Estimated by a model fitted to DFT

ML-predicted HSE06 gives Sn on La's site next to a vacancy of O in hexagonal La2O3 (P-3m1) a binding energy of the neutral pair of 1.87 eV.
surrogate HSE06 predicts that the Mg-on-Sc substitution adjacent to Ge substituting for Sc in C-type Sc2O3 has a binding energy (positive if they attract) (Ge_Sc(+1) + Mg_Sc(0) → Ge_Sc–Mg_Sc(+1)) of 0.31 eV.
ML-estimated HSE06 predicts that Mn on Zn's site next to interstitial K in zinc-blende ZnS (F-43m) has a Fermi-level-dependent binding energy at mid-gap of 0.23 eV.
ML-estimated HSE06 predicts that a complex of Na in place of one Zr atom and an extra, interstitial O atom in baddeleyite (ZrO2) has a binding energy associated with Na_Zr(-1) + O_i(+2) → Na_Zr–O_i(+1) of 1.73 eV.
ML-predicted HSE06 predicts that N at an O site paired with a missing O atom in polar orthorhombic HfO2 has a binding energy of the -3 complex of -0.12 eV.
ML-estimated HSE06 gives a nearest-neighbor pair of an extra, interstitial O atom and Ga on the Ge site in SiGe, ordered as zinc blende (the real alloy is random) a binding energy, neutral complex from neutral partners of 0.12 eV.
ML-estimated HSE06 predicts that Cu on Zn's site next to interstitial Fe in wurtzite ZnO (P63mc) has a binding energy of the +2 complex of 0.57 eV.
ML-HSE06 gives the P_Zr-Ti_Hf complex in HfZrO4 (Pc) (an ordered alloy) a binding energy associated with P_Zr(+1) + Ti_Hf(-1) → P_Zr–Ti_Hf(0) of 0.43 eV.
ML-predicted HSE06 gives interstitial Li next to interstitial Li in diamond-cubic Ge (Fd-3m) a Fermi-level-dependent binding energy at the conduction band's bottom of 0 eV.
ML-estimated HSE06 gives a Ni interstitial beside a Fe atom at an interstitial site in wurtzite AlN an energy lowering upon pairing, Fe_i(+1) + Ni_i(+2) → Fe_i–Ni_i(+3) of -0.91 eV.
ML-estimated HSE06 gives O on As's site next to Zr on Ga's site in zinc-blende GaAs a binding energy (positive if they attract) (O_As(-1) + Zr_Ga(+1) → O_As–Zr_Ga(0)) of 1.18 eV.
surrogate HSE06 predicts that Mo on Ga's site next to interstitial H in wurtzite GaN (P63mc) has a stabilization energy of the pair in Mo_Ga(+1) + H_i(-1) → Mo_Ga–H_i(0) of 1.46 eV.
ML-estimated HSE06 gives Ca on the Sn sublattice adjacent to Y on the Sn sublattice in rutile SnO2 a binding energy (positive if they attract) (between neutral defects) of 1.28 eV.
ML-predicted HSE06 predicts that B at a site normally held by C directly beside an extra O atom between lattice sites in beta-SiC has a binding energy for B_C(+1) + O_i(+1) → B_C–O_i(+2) of 2.53 eV.
ML-HSE06 predicts that Y at a B site paired with an extra, interstitial H atom in cubic BAs (F-43m) has a Fermi-level-dependent binding energy at mid-gap of 0.49 eV.
ML-predicted HSE06 predicts that Sr substituting for Mg in the first coordination shell of Zr occupying one Mg site in rock-salt MgO has a neutral complex dissociation energy of 0.21 eV.
ML-predicted HSE06 predicts that tellurium on the silicon site next to a Li_i interstitial in silicon has a binding energy for all-neutral constituents of 0.43 eV.
estimated HSE06 predicts that Ta on Al's site next to interstitial H in α-Al2O3 has an association energy for Ta_Al(0) + H_i(+1) → Ta_Al–H_i(+1) of 2.34 eV.
ML-estimated HSE06 predicts that a vacancy on the Si site beside Mg in place of one Zr atom in zircon, ZrSiO4 has a E_B (neutral) of 1.43 eV.
ML-HSE06 predicts that the Cu_i defect next to Fe substituting for Sn in litharge-type SnO has a binding energy of the neutral pair of 0.27 eV.
ML-estimated HSE06 gives Ca substituting for Ga and the Ga vacancy side by side in β-Ga2O3 (C2/m) a pair binding energy at total charge +1 of 1.48 eV.
surrogate HSE06 gives the nearest-neighbour pair of the Br-on-O substitution and Be on the Si sublattice in alpha-quartz SiO2 (P3221) a binding energy of the +2 complex of 2.5 eV.
surrogate HSE06 predicts that a K_B substitution beside an In atom occupying a B site in BN (F-43m) has a binding energy (Fermi level at mid-gap) of 0.19 eV.
ML-predicted HSE06 gives a nearest-neighbor pair of La replacing a Ga atom and Be substituting for Ga in CuAu-I ordered InGaAs2 (P-4m2) (an ordered alloy) a binding energy (positive if they attract) (Fermi level at the valence band's top) of 0.2 eV.